These calculated values have been blurred a little, so none is exact

crystal & system & method & remark & result \\
\hline
bulk 2H-WS2 & interstitially diffusing Mn carrying total charge +2, unpaired electrons: 5 & approximate HSE06 & - & activation energy for migration (within the (0 0 1) plane) 0.84 eV \\
C & C-site Ga with an adjacent C vacancy with charge -2, diamond-cubic, unpaired electrons: 1 & approximate HSE06 & r2SCAN's barrier changed by -0.39 eV from the smaller supercell to the larger, so it may not be converged in the cell's size & migration barrier (in all three dimensions) 7.93 eV \\